Estimated by a model fitted to DFT

Within ML-estimated r2SCAN+rVV10, a MoSi₂(110)/CuGaSe₂(110) stack (remark: this method failed a lab check: work of separation) is found to have a work of separation of 1.3 J m-2. a ScB₁₂(111)/PbSe(111) stack was studied in ML-estimated r2SCAN+rVV10 (remark: this method failed a lab check: work of separation), where its work of separation equals 0.8 J m-2. Within ML-estimated r2SCAN+rVV10, a Ti₂AlC(0001)/Ti₃O(10-10) stack is found to have a work of separation of 3.5 J m-2. Within ML-estimated r2SCAN+rVV10, Cmcm TaB(010) on P42/ncm AuBr(001) (remark: this method failed a lab check: work of separation) is found to have a work of separation of 2 J m-2.